According to ML-r2SCAN, Ni3SnS4 (nickel tin sulfide) (space group I-42m, no. 121) has a bulk modulus −V(∂P/∂V) of 79 GPa.
According to ML-r2SCAN, Li2AgIn intermetallic (space group P4/mmm, no. 123) has a bulk modulus −V(∂P/∂V) of 44 GPa.